Estimated by a model fitted to DFT

ML-r2SCAN+rVV10 gives Fm-3m HfN(100) on P63/mmc Dy(10-11) a work of separation W$_{sep}$ of 2.36 J/m².
ML-r2SCAN+rVV10 predicts that LaLuO$_3$(111) [Pnma]/RbO(011) [Immm] has a work of separation W$_{sep}$ of 0.69 J/m².
ML-r2SCAN+rVV10 gives ZrPtGe(001) [Pnma]/Sr$_4$As$_2$O(110) [I4/mmm] (remark: this method failed a lab check: work of separation) a work of separation W$_{sep}$ of 1.24 J/m².
ML-r2SCAN+rVV10 gives CoGe$_2$(110) [Cmce]/RbSmO$_2$(0001) [R$\bar{3}$m] (remark: this method failed a lab check: work of separation) a work of separation W$_{sep}$ of 0.57 J/m².
ML-r2SCAN+rVV10 gives NbAs(001) [I4$_1$md]/Ca$_2$Sn(100) [Pnma] (remark: this method failed a lab check: work of separation) a work of separation W$_{sep}$ of 1.91 J/m².
ML-r2SCAN+rVV10 gives Pd$_7$Se$_4$(010) [P2$_1$2$_1$2]/YbHg(100) [Pm$\bar{3}$m] a work of separation W$_{sep}$ of 3.06 J/m².
ML-r2SCAN+rVV10 gives Pm-3m Mg3NF3(100) on R-3m CuAlO2(01-12) a work of separation W$_{sep}$ of 1.44 J/m².
ML-r2SCAN+rVV10 predicts that ZnTiO$_3$(10$\bar{1}$4) [R$\bar{3}$]/MgSc$_2$S$_4$(110) [Fd$\bar{3}$m] has a work of separation W$_{sep}$ of 1.3 J/m².
ML-r2SCAN+rVV10 predicts that ScSe(100) [Fm$\bar{3}$m]/TiO$_2$(112) [I4$_1$/amd] (remark: this method failed a lab check: work of separation) has a work of separation W$_{sep}$ of 1.59 J/m².
ML-r2SCAN+rVV10 gives TaAs(101) [I4$_1$md]/Mo$_2$GaC(10$\bar{1}$0) [P6$_3$/mmc] a work of separation W$_{sep}$ of 2.27 J/m².
ML-r2SCAN+rVV10 gives Nb$_3$S$_4$(10$\bar{1}$0) [P6$_3$/m]/CsAu(110) [Pm$\bar{3}$m] (remark: this method failed a lab check: work of separation) a work of separation W$_{sep}$ of 1.32 J/m².
ML-r2SCAN+rVV10 gives Co$_2$MnGa(100) [Fm$\bar{3}$m]/VFeSb(100) [F$\bar{4}$3m] (remark: this method failed a lab check: work of separation) a work of separation W$_{sep}$ of 3.95 J/m².
ML-r2SCAN+rVV10 predicts that HgIn(01$\bar{1}$2) [R$\bar{3}$m]/BP(100) [F$\bar{4}$3m] (remark: this method failed a lab check: work of separation) has a work of separation W$_{sep}$ of 1.88 J/m².
ML-r2SCAN+rVV10 predicts that MgBe$_2$N$_2$(10$\bar{1}$1) [P$\bar{3}$m1]/NiO(100) [Fm$\bar{3}$m] has a work of separation W$_{sep}$ of 1.85 J/m².
ML-r2SCAN+rVV10 predicts that Ni$_3$Si(100) [Pm$\bar{3}$m]/BaNiF$_6$(10$\bar{1}$0) [R$\bar{3}$m] (remark: this method failed a lab check: work of separation) has a work of separation W$_{sep}$ of 2.21 J/m².
ML-r2SCAN+rVV10 gives LaGa$_2$(0001) [P6/mmm]/Cs$_2$ZrCl$_6$(111) [Fm$\bar{3}$m] (remark: this method failed a lab check: work of separation) a work of separation W$_{sep}$ of 0.7 J/m².
ML-r2SCAN+rVV10 predicts that the TiAl(101)–ruthenium diboride-type OsB$_2$(110) interface (remark: this method has passed no lab check, and failed one on pairs that react) has a work of separation W$_{sep}$ of 4.27 J/m².
ML-r2SCAN+rVV10 gives I4/mmm TiAl3(112) on P2/c InNbO4(110) (remark: this method failed a lab check: work of separation) a work of separation W$_{sep}$ of 1.69 J/m².
ML-r2SCAN+rVV10 predicts that the Pb(111)–In$_2$O$_3$(0001) (corundum type) interface (remark: this method failed a lab check: a work of adhesion's change between two substrates) has a work of separation W$_{sep}$ of 0.96 J/m².
ML-r2SCAN+rVV10 gives LaZn$_5$(11$\bar{2}$1) [P6/mmm]/AgCd$_2$GaS$_4$(100) [Pmn2$_1$] (remark: this method failed a lab check: work of separation) a work of separation W$_{sep}$ of 1.53 J/m².
ML-r2SCAN+rVV10 predicts that MgAg(100) [Pm$\bar{3}$m]/Ca$_4$As$_2$O(001) [I4/mmm] (remark: this method failed a lab check: work of separation) has a work of separation W$_{sep}$ of 0.94 J/m².
ML-r2SCAN+rVV10 gives FeRh(111) [Pm$\bar{3}$m]/TaB(001) [Cmcm] a work of separation W$_{sep}$ of 4.71 J/m².
ML-r2SCAN+rVV10 gives MnSb(10$\bar{1}$0) [P6$_3$/mmc]/K$_2$PdCl$_6$(110) [Fm$\bar{3}$m] (remark: this method failed a lab check: work of separation) a work of separation W$_{sep}$ of 1.13 J/m².
ML-r2SCAN+rVV10 predicts that ThGe(100) [Fm$\bar{3}$m]/Cs$_2$P$_3$(001) [Fmmm] (remark: this method failed a lab check: work of separation) has a work of separation W$_{sep}$ of 0.25 J/m².